YAu2(SeO4)4 in C2/m, monoclinic, 300 K by ML-r2SCAN => lattice thermal conductivity (c) 1.58 W/(m K)
Cu3Au(111) on Si2N2O(010) (sinoite structure) by ML-r2SCAN+rVV10 (remark: this method failed a lab check) => work of adhesion (at most twice the metal's surface energy) 1.60 J/m²